Properties predicted by machine learning for real and hypothetical materials (not calculations)

We ran ML-r2SCAN+rVV10 on Na3Sc4Ag3Sb6 (space group Pmm2) and found that its lowest bulk plasmon energy is 13.4 eV.

We ran ML-r2SCAN meta-GGA on RhPtBiGa (space group F-43m) and found that its lowest bulk plasmon energy is 15.0 eV.

When Y6LaSe8 (space group Fm-3m) is calculated with ML-r2SCAN+rVV10, the lowest bulk plasmon energy is 2.1 eV.

When Au5Ag6Cu2Zn8Al9 (space group P-1) is calculated with ML-r2SCAN meta-GGA, the lowest bulk plasmon energy is 12.2 eV.

We ran ML-r2SCAN meta-GGA on AlCu2Ca6 (space group Immm) and found that its lowest bulk plasmon energy is 10.1 eV.

We ran ML-r2SCAN meta-GGA on InSn2Pd3 (space group Cmcm) and found that its lowest bulk plasmon energy is 12.4 eV.

When IrSn2Ga2In10 (space group P213) is calculated with ML-r2SCAN meta-GGA, the lowest bulk plasmon energy is 12.1 eV.

We ran ML-r2SCAN meta-GGA on La2V6Te3Se (space group C2/m) and found that its lowest bulk plasmon energy is 16.3 eV.